Estimates, from a fitted model

For each compound: ML-estimated indentation hardness [gigapascals]; ML-estimated bulk modulus [GPa]; ML-estimated polycrystalline Young's modulus [GPa]; ML-estimated temperature of fusion [kelvin]; ML-estimated energy of formation [eV per atom]
Co2 Ni2 Si4 V1 = 8.5, 182, 250, 1460, -0.49
Br3 Cs1 Na2 = 0.192, 16.9, 23, 896, -1.9
PdFe2 = 3.07, 150, 160, 1533, -0.07
tetragonal Ag1 Al1 Sr2 Te4 [I$\bar{4}$2m, tetragonal] = 1.77, 34.5, 45, 1290, -1.1
Au1 Cd5 Se12 = 1.42, 38.7, 40, 966, -0.36
LaCo11Cr [I4/mmm] = 4.18, 139, 160, 1505, -0.02
rhombohedral Sc$_{0.83}$Yb$_{0.17}$BO$_3$ [R$\bar{3}$c, rhombohedral] = 8.4, 160, 190, 1957, -3.4
Cd$_{1.38}$Mg$_{2.62}$ = 1.26, 40.8, 54, 779, -0.08
ErSi2 = 4.06, 97, 110, 1668, -0.56
Na$_{0.06}$Rb$_{0.94}$ = 0.132, 2.63, 2.1, 319, 0.00
Si$_{0.62}$B$_{2.38}$N$_2$ = 31.4, 200, 400, 1894, -1.0
Rh$_{0.9}$Ru$_{0.1}$ = 1.52, 263, 370, 2039, 0.00
rhombohedral Ga6 O1 [R$\bar{3}$m, rhombohedral] = 3.85, 65, 90, 645, -0.45
Ge1 Se3 Sm1 = 2.57, 52, 60, 1335, -1.3
Hg2 I7 Na3 = 0.433, 12.5, 13, 537, -0.9
Ba3CoS7 = 2.67, 41.0, 50, 1315, -1.5
N2 Ni1 Sm1 = 10.2, 154, 210, 1751, -0.9
Ca0.9Eu0.1Sn = 2.34, 42.5, 58, 1307, -0.71
Cu3AgO3 = 3.37, 116, 59, 1264, -0.62
Nd$_2$Se$_{0.6}$S$_{0.4}$O$_2$ = 5.5, 108, 140, 2241, -3.5
Ba1 O4 Y2 = 7.2, 119, 160, 2384, -3.7
Yb3FeC = 3.23, 56, 70, 1132, -0.22
Al12 Ca1 Pd4 = 7.9, 107, 150, 1374, -0.55
Bi6 O12 W1 = 3.44, 70, 80, 1218, -1.5